CdGa₃O₄Br₃ (I4mm, tetragonal) | ML-HSE06 hybrid DFT | predicted bandgap 3.51 eV
amorphous Nb64Bi36 oxide | ML-r2SCAN+rVV10 (remark: a learned potential made the glass) | density (d) 5.92 g cm⁻³
CsOH·3H2O (P21/c), interstitial Li | ML-HSE06 hybrid DFT (remark: further charges may be stable) | (0/+1) thermodynamic transition level above the valence band edge 6.43 eV
melt-quenched amorphous La₂₃.₃Si₁₀.₉Zn₄.₇O₆₁.₂ | ML-r2SCAN+rVV10 (remark: a learned potential made the glass) | density (d) 5.39 g cm⁻³
ordered Ga₀.₂₅Al₀.₇₅N (Pmn2₁, orthorhombic), substitutional Si on the Ga site (SiGa) | ML-HSE06 hybrid DFT (remark: further charges may be stable) | (0/+1) thermodynamic transition level above the valence band edge 4.96 eV
Al2TiO5 (Cmcm), interstitial Pt, in the growth that favours it most | ML-r2SCAN with HSE06 band edges (remark: further charges may be stable) | E_form (EF at midgap) 3.16 eV
Ca₄Hf₂₀Sc₃N₇ (calcium hafnium scandium nitride) (P2₁/c, monoclinic), (011) face | ML-r2SCAN+rVV10 | E_surf 1.77 J/m²
a-SiO₂/a-HfO₂ heterostructure with a ternary oxide interlayer of 75 cation% Li and 25 cation% Mg | ML-r2SCAN meta-GGA (remark: a learned potential made the glass; this method failed a lab check; the HfO2 is largely crystalline) | shift in threshold voltage -0.750 V
Cs₂ZnS₂ (cesium zinc sulfide) (Ibam, orthorhombic) | ML-r2SCAN and r2SCAN+rVV10 | static relative permittivity 8.3
La3NiAu (C2/m) | ML-r2SCAN meta-GGA | B0 41.9 GPa
Pnma Ca2Sn(101) on P4/nmm Ba2OTe(001) | ML-r2SCAN+rVV10 with HSE06 band edges | valence band offset of Ca₂Sn with respect to Ba₂OTe 2.27 eV
BaAg₂(011)/LaOCl(001) interface | ML-r2SCAN+rVV10 (remark: this method failed a lab check) | ideal work of separation (W_sep) 0.38 J/m²
ordered CuFeSe₀.₅S₁.₅ (C2, monoclinic), substitutional Co on the Cu site (CoCu) | ML-HSE06 hybrid DFT (remark: further charges may be stable) | (0/+1) thermodynamic transition level above the valence band edge 0.79 eV
GdB₆ deposited on diamond(100) | ML-r2SCAN with HSE06 band edges (remark: this method failed a lab check; 4f levels left out) | Schottky barrier height for electrons 4.56 eV
a-SiO₂/a-HfO₂ heterostructure with a ternary oxide interlayer of 75 cation% Sc and 25 cation% Sr | ML-r2SCAN meta-GGA (remark: a learned potential made the glass; this method failed a lab check; the HfO2 is largely crystalline) | shift in threshold voltage -0.453 V
Hf₈ThTl₉Bi₆Sb₃Se₃₆ (C2/m, monoclinic) | ML-r2SCAN+rVV10 | isotopically pure average lattice thermal conductivity at 300 K (r2SCAN, BTE) 0.58 W m-1 K-1
Rb2AcPuO6 (P21/m) | ML-r2SCAN+U (remark: without LO-TO splitting) | maximum zone-center phonon frequency (no LO-TO splitting) 757 1/cm
ScB₂ deposited on InGaP₂(001) | ML-r2SCAN meta-GGA | specific interfacial energy 0.53 J/m²
ordered Co₂Ge₀.₅Si₀.₅ (Pmn2₁, orthorhombic) | ML-r2SCAN meta-GGA | rigidity modulus 85 GPa
Rb₂HfSi₂O₇ (P4₁2₁2, tetragonal) | ML-r2SCAN meta-GGA | electronic part of the relative permittivity (εel) 2.82
Zr₄AlIn₇GaSn₅ (Immm, orthorhombic) | ML-r2SCAN meta-GGA | room-temperature resistivity 28.1 μΩ·cm
C10H18Cl2Si2O4Zn (C2/c) | ML-r2SCAN+rVV10 | predicted bandgap 4.86 eV
Cu3Au(111) on InTaO4(010) (wolframite structure) | ML-r2SCAN+rVV10 with HSE06 band edges | Schottky barrier height for electrons 2.10 eV
amorphous Hf0.6Al0.4O1.1N0.47 on GaN | ML-r2SCAN with hybrid band edges (remark: a learned potential made the glass; this method failed a lab check) | conduction band offset of Hf₀.₆Al₀.₄O₁.₁N₀.₄₇ with respect to GaN 1.40 eV